Machine-learning estimates, not calculations

Formula & Space group & Case & Method & Result \\
\hline
LaAlO3 & R-3c & interstitially diffusing W with charge +6, rhombohedral & ML-r2SCAN & energy barrier for diffusion (excluding formation) 3.95 eV \\
rutile SnO2 & P42/mnm & substitutional Mg on the Sn site immediately neighbouring an extra Cr atom between lattice sites & ML-predicted HSE06 & pair binding energy (Mg_Sn(-2) + Cr_i(+3) → Mg_Sn–Cr_i(+1)) 3.68 eV \\
4H-SiC & - & Bi on C's site next to interstitial Co & ML-predicted HSE06 & equilibrium binding energy at the conduction band's bottom 0.57 eV \\
InGaZnO4 & P2/m & nearest-neighbor pair of Sn at an In site and Si replacing a Zn atom, an ordered alloy & estimated HSE06 & binding energy of the neutral pair -0.65 eV \\
germanium & - & substitutional Pd on the Ge site in the first coordination shell of Sn on the Ge sublattice & estimated HSE06 & pair binding energy (Pd_Ge(0) + Sn_Ge(0) → Pd_Ge–Sn_Ge(0)) 0.19 eV \\
bixbyite Y2O3 & - & C atom at an interstitial site beside a Sc_Y substitution & surrogate HSE06 & fixed-charge binding energy for Sc_Y(0) + C_i(+1) → Sc_Y–C_i(+1) 0.47 eV \\
wurtzite ZnO & P63mc & H interstitial and one K atom in an interstitial position side by side & ML-estimated HSE06 & binding energy with the Fermi level at the conduction band's bottom -0.33 eV \\
θ-Al2O3 & - & Li on Al's site next to Y on Al's site & ML-estimated HSE06 & pair binding energy (Li_Al(0) + Y_Al(0) → Li_Al–Y_Al(0)) 0.53 eV \\